TmNb₃MoS₈ (Cmcm, no. 63) | ML-r2SCAN+rVV10 (remark: without LO-TO splitting) | highest phonon wavenumber at q = 0 (without LO–TO splitting): 445 cm-1
Te₂O (R3m, no. 160) | ML-r2SCAN+rVV10 (remark: without LO-TO splitting) | highest phonon wavenumber at q = 0 (without LO–TO splitting): 419 cm-1
Ba3CdMo4O16 (P1) | ML-DFT (r2SCAN) (remark: without LO-TO splitting) | highest phonon wavenumber at q = 0 (without LO–TO splitting): 927 cm-1
LaInO₃ (Pnma, no. 62) | ML-DFT (r2SCAN) (remark: without LO-TO splitting) | highest phonon wavenumber at q = 0 (without LO–TO splitting): 624 cm-1